# Output of a DFT surrogate for known or invented materials (not first-principles results)

The (112) surface of CaIn5 (space group Immm) was studied in ML-r2SCAN, where its adsorption energy of F by r2SCAN equals -1.59 eV.